Machine-learning estimates, not calculations

crystal  functional  remark  work of separation [J/m²]
GaF<sub>3</sub>(01-12) with a PbBr<sub>2</sub>(001) overlayer  estimated r²SCAN+rVV10  -  0.29
Er<sub>2</sub>O<sub>2</sub>Se(0001) with a NbIr(110) overlayer  estimated r²SCAN+rVV10  this method failed a lab check: work of separation  2.11
GeSb<sub>2</sub>Te<sub>4</sub>(0001) with a DyH<sub>2</sub>(111) overlayer  estimated r²SCAN+rVV10  this method failed a lab check: work of separation  0.99
TlAgTe(100) with an Ir(111) overlayer  estimated r²SCAN+rVV10  this method failed a lab check: work of separation  1.7